These calculated values have been blurred a little, so none is exact.

Here the work of separation for P-62m TaN(11-20) on Fddd SrN6(001) (remark: this method failed a lab check: work of separation) is given by approximate r2SCAN+rVV10 as 0.9 J/m^2.
Question: For H as an interstitial at the interface of Si0.5Ge0.5 on Ge(001) (1.55×10¹⁴ per cm²) (remark: the alloy is an ordered stand-in), what is the interface segregation energy with respect to a bulk-like site in Si0.5Ge0.5 in approximate HSE? Answer: 0.0 eV.
In this work, the binding energy for C_O[+] + Ca_Ga[−] → (C_O-Ca_Ga)[0] (isolated defects minus complex) for Ca on the Ga site paired with C on the O site (Ca_Ga–C_O) in monoclinic gallium oxide at the approximate PBE0 level is about 1.03 eV.
The value we adopt for the approximate r2SCAN (Ansatz, on a learned potential's structure, coarse mesh) GB segregation energy E_seg per defect of a Σ27(115) grain boundary in Rh with B at interstitial site 1 is about -1.4 eV.
The value we adopt for the approximate r²SCAN interface segregation energy E_seg with respect to bulk Si of substitutional N on Ge or Si sites at the Si0.5Ge0.5/Si(110) interface (sheet concentration of 1.19×10¹⁴ atoms/cm²) (remark: another sort of site lies lower; the alloy is an ordered stand-in) is -0.10 eV.
This section concerns the junction between CdxMg1−xS (x = 0.5625) and Al0.1875Ga0.8125As0.75P0.25 on Ge(110), whose valence band step from Al0.1875Ga0.8125As0.75P0.25 to Cd0.5625Mg0.4375S in approximate HSE06 with spin–orbit coupling is -1.63 eV.
